Output of a DFT surrogate for known or invented materials

When the (001) surface of TlOBr in Pmmn (from the bulk band edges) is calculated with ML-HSE, the E_vac − E_VBM is 8.0 eV.

We ran ML-r2SCANh on Gd2AlSbO7 in Imma and found that its εs is 18.

When the cubic CeO2(110)/Zn2Sn(111) (Fm-3m) interface is calculated with ML-r2SCAN+rVV10 with HSE06 band edges, the valence band offset Ev(CeO2) − Ev(Zn2Sn) is -2.7 eV.

When O vacancy in Tl2NpO6 in Pbcn is calculated with ML-HSE (remark: further charges may be stable), the acceptor ionization energy (1−/0) is 1.9 eV.

When LaAl3Zn12Rh24 in P-31m is calculated with ML-r²SCAN, the formation energy per atom is -0.4 eV atom⁻¹.

When Ni4ZnSi(001) in Pnma is calculated with ML-RPBE, the RPBE-calculated carbon adsorption energy ΔE_C* is 2.2 eV.

When La4InThTe4(100) in I4/m is calculated with ML-GGA-PBEsol, the specific surface energy is 0.7 J/m^2.

When Rb2Zr(IO3)6 in R-3 is calculated with ML-r²SCAN, the effective mass of holes is 5 mₑ.

When Ca2Cu4AlAs3 in P-4m2 is calculated with ML-r²SCAN, the plasma frequency is 3.9 eV.

We ran ML-r²SCAN on TmVGe(001) in P4/nmm and found that its specific surface energy is 1.0 J/m^2.

We ran ML-r2SCAN+rVV10 on Fr2CuBrI6 in I4/mmm and found that its electron band mass is 0.22 mₑ.

We ran ML-r²SCAN on BaHf9Zr6Ga6Rh in P4/mmm and found that its formation energy per atom is -0.4 eV atom⁻¹.

We ran ML-r2SCAN+U on Si2Sn2H12Pb3O17 in P1 (remark: without LO-TO splitting) and found that its highest-frequency Γ mode without LO–TO splitting is 3775 cm^-1.

When Rh/Sc site exchange in ScRh3Sn2 in P-3m1 (charge: 0) is calculated with ML-r²SCAN, the formation energy of a close antisite pair is 1.8 eV.

When amorphous Y46Al36Si18 oxide is calculated with an ML model of a learned potential, the mass density (ρ) is 4.0 g cm⁻³.

We ran ML-r²SCAN on Hf2TiN(105) in Immm and found that its specific surface energy is 2.1 J/m^2.